Estimates from a network trained on simulations for materials that may not exist (not first-principles results).

[ML-r2SCAN+rVV10] Ni2Se3 (space group P6_3/mmc, hexagonal): formation energy = -0.28 eV per atom
[ML-r2SCAN+rVV10] P3_121 BeF2(10-11)/P-4m2 CdZnTe2(100) [zincblende (110)] stack, coincidence cell 3 (remark: this method failed a lab check): work of separation W_sep = 0.38 J/m²